The ML-estimated thermal conductivity of Zn3Si2SnP6, for what it's worth, is 0.12 W/(cm K).
Zr5GaGe3 displays an ML-estimated atomic volume Ω of 19.0 Å³.
Li2SeS3 has an ML-estimated highest phonon frequency of 460 cm⁻¹.
AsV3O9 has an ML-estimated θ_D of 429 K at room temperature.
HfPd5; ML-estimated Young's modulus E; 244 gigapascals
Near room temperature, the ML-estimated ε_∞ of CdGe0.3Sn0.7N2 (No. 122) is 6.3.
Right, the ML-estimated energy gap of TeH4IPO6 is 3.41 eV.
Eu0.96Ce0.04 datasheet
ML-estimated indentation hardness (typ.): 0.159 GPa
Just to confirm, the room-temperature ML-estimated energy gap of Cs2AgBiBr2.52I3.48 is 2.1 eV.
Hint: Y7O12 has an ML-estimated highest zone-center phonon frequency of 636 cm⁻¹.
We take the ML-estimated Debye temperature of W5SiSn2 to be 379 K.
Here we consider CdZn2P2, which has an ML-estimated electron effective mass of 0.172 free electron masses.